At the ML-DFT-r2SCAN level, fergusonite PrNbO4 (at 300 K) shows a phonon frequency at which cumulative κ_lat reaches 50% of the total of 68.2 1/cm.